Surrogate-model predictions

Task: estimate the ML-HSE06 result for N substituting for O with Ba at a site normally held by Zr as its nearest neighbour in Hf0.5Zr0.5O2 in hafnia's polar orthorhombic form, with Hf and Zr in alternate (001) planes (remark: shallow levels aren't counted).
Answer: transition level above valence band (+1/0) 2.17 eV

Task: estimate the surrogate HSE06 result for Al substituting for In adjacent to B at a site normally held by Ga in InGaZnO4 (space group P2/m) (an ordered alloy) (remark: shallow levels aren't counted).
Answer: +2/+1 charge-state transition energy above the VBM 0 eV

Task: estimate the surrogate HSE06 result for the Mg-on-Si substitution adjacent to an interstitial F atom in 4H-SiC (remark: shallow levels aren't counted).
Answer: ε(+1/0) − E_V 0.52 eV

Task: estimate the estimated HSE06 result for Sn occupying one Hf site with W at a site normally held by Si as its nearest neighbour in HfSiO4 (space group I41/amd) (remark: shallow levels aren't counted).
Answer: transition level above valence band (+1/0) 4.06 eV

Q: What does surrogate HSE06 give for a Ca_Al substitution next to a Hf_Al substitution in α-Al2O3 (remark: shallow levels aren't counted)?
A: The transition level for 0/-1 relative to the VBM is 7.19 eV.

Q: What does ML-estimated HSE06 give for the Sr_Zr-W_Zr pair in monoclinic ZrO2 (remark: shallow levels aren't counted)?
A: The transition level for 0/-1 relative to the VBM is 3.4 eV.

Task: estimate the estimated HSE06 result for a nearest-neighbor pair of a Cu atom at an interstitial site and Nb at a Hf site in monoclinic HfO2 (space group P21/c) (remark: shallow levels aren't counted).
Answer: transition level for +3/+2 relative to the VBM 2.08 eV

Q: What does ML-estimated HSE06 give for the Ge_Ca substitutional defect next to Mg at a site normally held by Ca in CaF2 (space group Fm-3m) (remark: shallow levels aren't counted)?
A: The ε(-2/-3) − E_V is 9.31 eV.

Task: estimate the ML-estimated HSE06 result for the 1NN complex of Ag at a site normally held by Si with Ga on the Si sublattice in diamond cubic Si (space group Fd-3m) (remark: shallow levels aren't counted).
Answer: transition level for 0/-1 relative to the VBM 0.66 eV

Q: What does estimated HSE06 give for the nearest-neighbour pair of a single O vacancy and the Sc-on-Si substitution in quartz (SiO2) (space group P3221) (remark: shallow levels aren't counted)?
A: The +1/-1 level, VBM-referenced is 4.2 eV.

Q: What does ML-predicted HSE06 give for Y on Ga's site next to a vacancy of N in wurtzite GaN (remark: shallow levels aren't counted)?
A: The +1/0 ionization level above the VBM is 2.7 eV.

Task: estimate the surrogate HSE06 result for Cl on N's site next to interstitial Cr in h-BN (remark: shallow levels aren't counted).
Answer: 0/-1 level, VBM-referenced 4.8 eV